Estimated by a model fitted to DFT

When migration of the Ga interstitial in cubic zinc selenide (ZnSe) (F-43m) (zinc-blende, q = -1) is calculated with estimated DFT-r2SCAN, the migration barrier is 0.97 eV.
We ran estimated DFT-HSE06 on the (Ga(i)–Fe(Ga)) defect complex in wurtzite gallium nitride (remark: shallow levels aren't counted) and found that its transition level ε(2+/0) measured from the VBM is 2.62 eV.
We ran estimated DFT-HSE06 on the (Si(Hf)–Sc(Hf)) defect complex in monoclinic hafnium oxide (P2_1/c) and found that its Eb (Fermi level in the middle of the gap, > 0 is attractive) is 0.25 eV.
When the (W(In)–Cl(O)) defect complex in bixbyite indium oxide (Ia-3) is calculated with ML-estimated DFT-HSE06, the Eb (Cl(O)• + W(In)••• ⇌ (Cl(O)-W(In))••••, > 0 is attractive) is -1.33 eV.
When the (Sn(In)–Be(Ga)) defect complex in monoclinic IGZO (InGaZnO4) (P2/m) (an ordered alloy) is calculated with ML-predicted DFT-HSE06 (remark: shallow levels aren't counted), the transition level ε(2+/+) measured from the VBM is 0.01 eV.
We ran ML-predicted DFT-r2SCAN on vacancy-assisted diffusion of substitutional Sn on C sites in cubic tantalum carbide (TaC) (Fm-3m) (rock-salt) and found that its migration barrier is 4.29 eV.
When the (Mo(C)–B(Si)) defect complex in 4H-silicon carbide is calculated with ML-DFT-HSE06 (remark: shallow levels aren't counted), the transition level ε(+/0) measured from the VBM is 2.09 eV.
When P on Al's site next to Ti on Al's site in wurtzite AlN (P63mc) is calculated with ML-estimated DFT-HSE06 (remark: shallow levels aren't counted), the transition level ε(3+/2+) measured from the VBM is 2.34 eV.
When the (O(i)–Fe(Ge)) defect complex in diamond-cubic germanium is calculated with surrogate DFT-HSE06, the Eb (neutral defects, > 0 is attractive) is 0.42 eV.
When the (Y(Al)–Si(O)) defect complex in alpha-alumina (R-3c) is calculated with ML-DFT-HSE06, the Eb (Fermi level at the valence band maximum, > 0 is attractive) is 0.52 eV.
We ran surrogate DFT-HSE06 on the (Na(i)–As(N)) defect complex in zincblende boron nitride and found that its Eb (neutral defects, > 0 is attractive) is 0.49 eV.
When C on O's site next to F on O's site in wurtzite ZnO (P63mc) is calculated with ML-estimated DFT-HSE06, the Eb (neutral defects, > 0 is attractive) is 1.13 eV.
When Mo on Sc's site next to a vacancy of O in cubic Sc2O3 (Ia-3) is calculated with ML-estimated DFT-HSE06 (remark: shallow levels aren't counted), the transition level ε(2-/3-) measured down from the CBM is 0.24 eV.
We ran ML-estimated DFT-HSE06 on the (Ga(Cd)–C(Te)) defect complex in zincblende cadmium telluride and found that its Eb (C(Te)× + Ga(Cd)• ⇌ (C(Te)-Ga(Cd))•, > 0 is attractive) is 0.2 eV.
When Fe migration by the interstitial mechanism in TiO2 (P42/mnm) (rutile, charge +1) is calculated with ML-estimated DFT-r2SCAN, the migration barrier is 0.56 eV.
When the (Ge(Si)–C(Si)) defect complex in zircon-type hafnium silicate is calculated with ML-predicted DFT-HSE06, the Eb (C(Si)•• + Ge(Si)× ⇌ (C(Si)-Ge(Si))••, > 0 is attractive) is 0.11 eV.